Estimated by a model fitted to DFT

1. CaIn₂P₂(0001) on K₃Sb(101̄0): estimated r²SCAN+rVV10 separation work 0.84 J m⁻²
2. cubic TaN(100) on BP(110): estimated r²SCAN+rVV10 (remark: this method failed a lab check: work of separation) separation work 2.49 J m⁻²
3. P4/nmm SnO(001) on I4/mmm Sr3Ti2O7(001): estimated r²SCAN+rVV10 separation work 0.39 J m⁻²
4. Sr(111) on VB(111) (CrB structure): estimated r²SCAN+rVV10 (remark: this method has passed no lab check, and failed one on pairs that react) ideal work of separation (W_sep) 2.06 J m⁻²
5. Hf₃AlN(001) on Zr(101̄1): estimated r²SCAN+rVV10 separation work 4.12 J m⁻²
6. tetragonal MoO₂(001) on TaMoN(001): estimated r²SCAN+rVV10 separation work 1.99 J m⁻²
7. NdPt₂(100) on AlInP₂(001) [zincblende (100)]: estimated r²SCAN+rVV10 (remark: this method failed a lab check: work of separation) separation work 2.58 J m⁻²
8. Ta₂Si(101) on Cu₂ZnGeS₄(103): estimated r²SCAN+rVV10 (remark: this method failed a lab check: work of separation) separation work 2.65 J m⁻²
9. InTe(100) on FeNi(100): estimated r²SCAN+rVV10 separation work 2.09 J m⁻²
10. cubic ZnS(110) on BaHfN₂(001): estimated r²SCAN+rVV10 separation work 0.61 J m⁻²
11. TbAs(100) on As₂Se₃(010): estimated r²SCAN+rVV10 (remark: this method failed a lab check: work of separation) separation work 0.47 J m⁻²
12. Hf(0001) bonded to Zr-terminated aluminium diboride-structured ZrB₂(0001): estimated r²SCAN+rVV10 (remark: this method has passed no lab check, and failed one on pairs that react) ideal work of separation (W_sep) 3.91 J m⁻²
13. I41md NbAs(001) on Fm-3m YB12(100): estimated r²SCAN+rVV10 separation work 4.57 J m⁻²
14. YGa₂(112̄0) on Pr₂O₂Se(0001): estimated r²SCAN+rVV10 (remark: this method failed a lab check: work of separation) separation work 1.55 J m⁻²
15. Rh₂P(111) on MgSb₂O₆(001): estimated r²SCAN+rVV10 (remark: this method failed a lab check: work of separation) separation work 2.1 J m⁻²
16. Ca(111) bonded to SiO₂(111) (α-cristobalite type): estimated r²SCAN+rVV10 (remark: this method failed a lab check: a work of adhesion's change between two substrates) ideal work of separation (W_sep) 1.81 J m⁻²
17. MgPd(100) on Cu(110): estimated r²SCAN+rVV10 separation work 3.01 J m⁻²
18. P21/m ZrTe3(001) on P4/mmm MnPt(001): estimated r²SCAN+rVV10 separation work 1.9 J m⁻²
19. Zr₂InN(0001) on CaGa₄O₇(201̄): estimated r²SCAN+rVV10 (remark: this method failed a lab check: work of separation) separation work 2.56 J m⁻²
20. Mo₅Ge₃(110) on BeSiN₂(010): estimated r²SCAN+rVV10 (remark: this method failed a lab check: work of separation) separation work 2.44 J m⁻²
21. I-42m Cu2CdSiTe4(110) on I-42d CuAlTe2(110): estimated r²SCAN+rVV10 separation work 0.76 J m⁻²
22. R32 Ni3Se2(10-11) on C2/m Hf2Te(001): estimated r²SCAN+rVV10 separation work 1.11 J m⁻²
23. YbSi₂(112̄0) on Ta₃AlC₂(0001): estimated r²SCAN+rVV10 separation work 3.38 J m⁻²
24. fcc Co(111) on Li₃As(101̄1): estimated r²SCAN+rVV10 (remark: this method failed a lab check: work of separation) separation work 1.61 J m⁻²